Machine-learning estimates, not calculations

When cubic DyH₂(110) deposited on cubic Bi₄Si₃O₁₂(110) is calculated with estimated r2SCAN+rVV10 (remark: this method failed a lab check: work of separation), the work of separation is 1.95 J/m^2. We ran estimated r2SCAN+rVV10 on cubic Mo₃Ga(111) deposited on CaFe2O4-type SrY₂O₄(100) (remark: this method failed a lab check: work of separation) and found that its work of separation is 1.67 J/m^2. When cubic YMg(111) deposited on cubic MgAu(111) is calculated with estimated r2SCAN+rVV10, the work of separation is 2.89 J/m^2. We ran estimated r2SCAN+rVV10 on tetragonal XeIF₇(001) deposited on rock-salt CdO(100) and found that its work of separation is 0.2 J/m^2. When L12 Ni₃Si(110) deposited on orthorhombic W₂C(010) is calculated with estimated r2SCAN+rVV10, the work of separation is 5.44 J/m^2. When cubic YSe(100) deposited on cubic ScNiSb(100) is calculated with estimated r2SCAN+rVV10 (remark: this method failed a lab check: work of separation), the work of separation is 1.19 J/m^2. We ran estimated r2SCAN+rVV10 on Fm-3m Th(100) on P4/nmm PaAs2(001) and found that its work of separation is 2.05 J/m^2. When pyrochlore Bi₂Ir₂O₇(111) deposited on rhombohedral GeSb₂Te₄(0001) is calculated with estimated r2SCAN+rVV10 (remark: this method failed a lab check: work of separation), the work of separation is 0.88 J/m^2. We ran estimated r2SCAN+rVV10 on hexagonal Dy(0001) deposited on fluorite-type NiSi₂(110) and found that its work of separation is 3.37 J/m^2. We ran estimated r2SCAN+rVV10 on Fm-3m KH(100) on Cmcm Ta3N5(001) and found that its work of separation is 1.18 J/m^2. We ran estimated r2SCAN+rVV10 on I4/mcm Zr2Si(101) on Pm-3m Sr3BiN(100) (remark: this method failed a lab check: work of separation) and found that its work of separation is 1.61 J/m^2. When Ru(0001) bonded to W-terminated W₂B(001) is calculated with estimated r2SCAN+rVV10 (remark: this method has passed no lab check, and failed one on pairs that react), the work of separation is 6.23 J/m^2. When fcc Pt(100) deposited on bcc Nb(100) is calculated with estimated r2SCAN+rVV10, the work of separation is 5.63 J/m^2. We ran estimated r2SCAN+rVV10 on tetragonal TiAl₃(112) deposited on rhombohedral As(0001) and found that its work of separation is 1.01 J/m^2. We ran estimated r2SCAN+rVV10 on tetragonal Pd₄Se(001) deposited on tetragonal Ta₂B(001) and found that its work of separation is 4.9 J/m^2. When AlB2-type YSi₂(10-11) deposited on hexagonal Nb₂AlC(0001) is calculated with estimated r2SCAN+rVV10, the work of separation is 3.84 J/m^2.